Machine-learning estimates, not calculations

Compound; Functional; Remark; Work of separation [J/m²]
tetragonal Ta2B(001)/CrB-type NiB(010) stack; surrogate r²SCAN+rVV10; -; 4.86
AlB2-type ThNi2(10-10)/hexagonal Ta3AlC2(0001) stack; surrogate r²SCAN+rVV10; -; 5.05
cubic YB12(111)/hexagonal Zn(0001) stack; surrogate r²SCAN+rVV10; -; 2.51
cubic YB12(110)/cubic ScNiBi(110) stack; surrogate r²SCAN+rVV10; this method failed a lab check: work of separation; 2.67
tetragonal Dy2O2Te(103)/cubic ZnGa2O4(110) stack; surrogate r²SCAN+rVV10; -; 1.31
trigonal SrMg2Sb2(10-11)/tetragonal RbAgO(110) stack; surrogate r²SCAN+rVV10; -; 0.61
trigonal ZrTe2(0001)/cubic SrTe(100) stack; surrogate r²SCAN+rVV10; this method failed a lab check: work of separation; 0.34
Im-3m W(110) on P-421m AgYTe2(100); surrogate r²SCAN+rVV10; this method failed a lab check: work of separation; 2.02
tetragonal Pt2Si(101)/trigonal CaZn2As2(0001) stack; surrogate r²SCAN+rVV10; this method failed a lab check: work of separation; 1.8
I4/mmm Mn2Au(110) on R32 Ni3S2(10-11); surrogate r²SCAN+rVV10; -; 1.93
Pb(001) on HfC(001) (rock salt structure); surrogate r²SCAN+rVV10; this method has passed no lab check, and failed one on pairs that react; 1.05
hexagonal Sm(0001)/tetragonal TiAl(110) stack; surrogate r²SCAN+rVV10; -; 2.47
Fd-3m LaNi2(111) on P63/mmc Pt2B(0001); surrogate r²SCAN+rVV10; -; 3.52
tetragonal Cu2HgGeS4(001)/defect chalcopyrite ZnAl2Se4(100) stack; surrogate r²SCAN+rVV10; -; 0.28
P63/mmc Tb(10-11) on I4/mcm Zr2Si(101); surrogate r²SCAN+rVV10; -; 2.63
orthorhombic ZrPtGe(100)/cubic SrTiO3(100) stack; surrogate r²SCAN+rVV10; this method failed a lab check: work of separation; 3.25
Pm-3m NdCd(100) on F-43m DyNiSb(100); surrogate r²SCAN+rVV10; this method failed a lab check: work of separation; 2.47
cubic TaN(100)/tetragonal TiAl(110) stack; surrogate r²SCAN+rVV10; -; 2.66
I4/mcm CoSn2(100) on P6/mmm MgB2(10-10); surrogate r²SCAN+rVV10; -; 1.94
rutile-type IrO2(100)/trigonal MgBr2(0001) stack; surrogate r²SCAN+rVV10; this method failed a lab check: work of separation; 0.36
orthorhombic SrCaGe(001)/rhombohedral RbSmS2(0001) stack; surrogate r²SCAN+rVV10; -; 0.66
FeB-type ZrGe(001)/rhombohedral KDyS2(0001) stack; surrogate r²SCAN+rVV10; this method failed a lab check: work of separation; 0.62
cubic CaO(100)/orthorhombic ZnSiN2(100) stack; surrogate r²SCAN+rVV10; -; 1.2
K(110)/baddeleyite-structured ZrO2(111) interface; surrogate r²SCAN+rVV10; this method failed a lab check: a work of adhesion's change between two substrates; 0.56